Surrogate-model predictions

zinc-blende ZnS, complex of titanium at a zinc site and a Be_i interstitial by ML-HSE06 -> binding energy (positive if they attract) (Ti_Zn(0) + Be_i(+1) → Ti_Zn–Be_i(+1)) 1.07 eV
zinc-blende ZnSe, Mg_Zn-N_Se complex by ML-HSE06 -> binding energy in the neutral charge state 0.4 eV
rutile TiO2 in P42/mnm, substitutional Si on the Ti sublattice paired with a F atom at an interstitial site by ML-estimated HSE06 -> pair binding energy at total charge 0 0.16 eV
silicon, complex of Pd in place of one Si atom and a Cr interstitial by ML-estimated HSE06 -> binding energy with the Fermi level at mid-gap 1.07 eV
wurtzite BeO in P63mc, F_i interstitial beside K replacing a Be atom by ML-estimated HSE06 -> binding energy evaluated at mid-gap 0.41 eV
wurtzite GaN, Se at a site normally held by N and an extra F atom between lattice sites side by side by ML-HSE06 -> charge-conserving binding energy for Se_N(+1) + F_i(-1) → Se_N–F_i(0) 0.66 eV
wurtzite ZnO, complex of interstitial Li and a Li interstitial by ML-estimated HSE06 -> binding energy evaluated at the valence band's top -0.32 eV
alpha-Al2O3, substitutional Cu on the Al site next to interstitial Be by estimated HSE06 -> complex binding energy, Cu_Al(-2) + Be_i(+2) → Cu_Al–Be_i(0) 2.95 eV
2H-MoS2 in P63/mmc, N_S-Cu_i complex by estimated HSE06 -> energy gain upon N_S(-1) + Cu_i(+1) → N_S–Cu_i(0) 1.18 eV
monoclinic HfO2 in P21/c, first-neighbour pair formed by Sn at a site normally held by Hf and an extra N atom between lattice sites by surrogate HSE06 -> binding energy in the neutral charge state 0.17 eV
h-BN in P63/mmc, Sr_B substitution paired with an Y_B substitution by ML-estimated HSE06 -> energy released by the reaction Sr_B(+1) + Y_B(0) → Sr_B–Y_B(+1) 1.92 eV
β-Ga2O3, As-on-O substitution as a nearest neighbour of I at a site normally held by O by ML-estimated HSE06 -> binding energy of the +4 complex -0.4 eV
cubic CaF2, Cl_F-Zn_Ca complex by ML-HSE06 -> complex binding energy for total charge +1 1.18 eV
low quartz (SiO2), Sb substituting for Si next to the N-on-O substitution by ML-HSE06 -> pair binding energy (N_O(0) + Sb_Si(+1) → N_O–Sb_Si(+1)) 0.55 eV
zinc-blende GaSb in F-43m, complex of calcium on the gallium site and nitrogen replacing an antimony atom by ML-estimated HSE06 -> binding energy (positive if they attract) (Fermi level at the conduction band's bottom) 0.92 eV
diamond, substitutional As on the C sublattice next to interstitial Na by surrogate HSE06 -> energy gain upon As_C(0) + Na_i(+1) + 2 e⁻ → As_C–Na_i(-1) 1.91 eV
monoclinic ZrO2, N_i interstitial beside a vacancy on the oxygen site by estimated HSE06 -> fixed-charge binding energy (q = +1) 2.09 eV
zinc-blende GaAs in F-43m, Ag on Ga's site next to B on Ga's site by ML-estimated HSE06 -> binding energy at E_F = the conduction band's bottom 0.11 eV
zinc-blende SiGe in F-43m, nearest-neighbor pair of a N atom occupying a Si site and substitutional Au on the Ge sublattice, an ordered alloy by ML-predicted HSE06 -> binding energy (positive if they attract) (Au_Ge(0) + N_Si(0) → Au_Ge–N_Si(0)) 1.37 eV
zinc-blende BAs, first-neighbour pair formed by the As_B substitutional defect and Ga substituting for B by surrogate HSE06 -> neutral-state association energy 0.05 eV
diamond-cubic Ge in Fd-3m, In_Ge-Si_Ge complex by ML-predicted HSE06 -> neutral binding energy 0 eV
3C-SiC, S on the Si site beside S replacing a C atom by ML-HSE06 -> binding energy associated with S_C(+2) + S_Si(0) + e⁻ → S_C–S_Si(+1) 1.54 eV
tetragonal SrTiO3 in I4/mcm, zinc atom occupying a titanium site beside a carbon atom occupying a strontium site by ML-estimated HSE06 -> neutral complex dissociation energy 3.76 eV
MgO in Fm-3m, nearest-neighbour pair of an extra K atom between lattice sites and a single In atom replacing Mg by surrogate HSE06 -> binding energy evaluated at the valence band's top -0.44 eV